Surrogate-model predictions for possibly hypothetical materials (not calculations)

ML-r2SCAN predicts that the (110) surface of RbTaTe5 (space group P21/c) has a γ_surf of 0.1 J/m².
ML-r2SCAN predicts that Sr3YAl8 (space group R3m) has a free-carrier plasma frequency of 4.4 eV.